These calculated values have been blurred a little, so none is exact.

Result for substitutional Se on Si site 3 (4 Ti and 2 Si neighbors) in layer 1 of the a-Ti0.50Si0.50/Si interface (sample 14), approximate HSE06 (Ansatz, unrelaxed) level, segregation energy E_seg from the bulk: -2.0 eV.
The predicted segregation energy E_seg from the bulk for P for Si in plane 2 (site 2, with 1 Ti and 4 Si as neighbours) at a contact of amorphous Ti0.50Si0.50 on Si, sample 26, using approximate HSE06 + spin-orbit coupling, is -0.67 eV.
Going by approximate r2SCAN (VASP, unrelaxed, k points: 4), the segregation energy E_seg from the bulk for sample 6 of the Si/amorphous Ti0.50Si0.50 junction with Si replaced by As at site 13 of the film (neighbour shell of 6 Ti and 2 Si) should be about -0.64 eV.
The short answer is that the approximate r2SCAN (Ansatz, unrelaxed, spin orbit: False) segregation energy E_seg from the bulk for In_Si in the film at the a-Ti0.50Si0.50/Si interface (wide sample 6, site 10, coordination: 5 Ti, 3 Si) is -0.46 eV.
Note on sample 1 of the Si/amorphous Ti0.50Si0.50 junction with Si replaced by As at site 8 of the film (neighbour shell of 7 Ti and 1 Si): segregation energy E_seg from the bulk with approximate HSE06 + spin-orbit coupling is about -1.2 eV.
We report the approximate r2SCAN (VASP, relaxed, cutoff ev: 500, datasets: semicore, spin orbit: False) segregation energy E_seg from the bulk for substitutional Sb on Si site 4 (1 Co and 4 Si neighbors) in layer 2 of the a-Co0.50Si0.50/Si interface (sample 2) as -0.82 eV.
The approximate r2SCAN (Ansatz, on VASP's structure) prediction for the segregation energy E_seg from the bulk of substitutional Sb on Si site 5, coordinated by 4 Ti and 2 Si, in atomic layer 1 of the Si0.5Ge0.5/amorphous Ti0.50(Si,Ge)0.50 interface (wide sample 4) is -0.8 eV.
This section concerns a-Ti0.50Si0.50/Si (contact sample 15, dopant: Sb_Si, plane 2, site 1, NN: 4 Si), whose segregation energy E_seg from the bulk in approximate r2SCAN (VASP, relaxed) is -0.37 eV.
Using approximate r2SCAN (VASP, unrelaxed, k points: 4), we find that the segregation energy E_seg from the bulk for Si0.5Ge0.5 contacted by amorphous Ni0.50(Si,Ge)0.50 (sample 3) with P in place of Ge at site 2 of plane 3 (neighboring atoms: 3 Ge, 1 Si) is -0.85 eV.
Our approximate HSE06 + spin-orbit coupling estimate of the segregation energy E_seg from the bulk for wide sample 3 of the a-Ti0.50(Si,Ge)0.50/Si0.5Ge0.5 contact stack with As in place of Si in the film (site 7, coordination shell of 7 Ti, 2 Ge and 1 Si) is about -1.26 eV.
Estimated segregation energy E_seg from the bulk for Ga for Si in plane 2 (site 1, with 2 Ge and 2 Si as neighbours) at a contact of amorphous Ti0.33(Si,Ge)0.67 on Si0.5Ge0.5, sample 2 (approximate HSE06 + spin-orbit coupling): -0.03 eV.
The entry for a-Ti0.50Si0.50/Si (contact sample 5, dopant: B_Si, plane 4, site 1, NN: 4 Si) records the approximate HSE06 + spin-orbit coupling segregation energy E_seg from the bulk as about -1.29 eV.
Q: What is the approximate HSE06 + spin-orbit coupling segregation energy E_seg from the bulk for Se for Si in plane 1 (site 1, with 4 Si as neighbours) at a contact of amorphous Ti0.33Si0.67 on Si, sample 2? A: about -1.60 eV.
The approximate r2SCAN (VASP, unrelaxed) number for the segregation energy E_seg from the bulk of sample 3 of the Si0.5Ge0.5/amorphous Ti0.62(Si,Ge)0.38 junction with Si replaced by As at site 1 of plane 1 (neighbour shell of 3 Ti, 2 Ge and 1 Si) is -1.23 eV.
